Properties predicted by machine learning for possibly hypothetical materials (not simulated directly).

ML-r²SCAN with HSE06 band edges run on FO5SeSrV in Pbca, substitutional Na on the Sr site (Na_{Sr}), in the growth that favours it most (remark: further charges may be stable) finished: midgap formation energy = 0.84 eV
ML-r²SCAN+rVV10 with HSE06 band edges run on CuInS2 (103) with a SrSnO3 (010) overlayer finished: VBO (SrSnO3 − CuInS2) = -2.01 eV
ML-r2SCAN meta-GGA run on Ba3H4O4S in Pmma, (001) surface plane finished: ionisation energy = 3.90 eV
ML-HSE06 hybrid DFT run on Ga2InN3 in Cmc2_1, substitutional Mn on the Ga site (Mn_{Ga}) (remark: further charges may be stable) finished: (+1/0) donor level above the valence band = 0.95 eV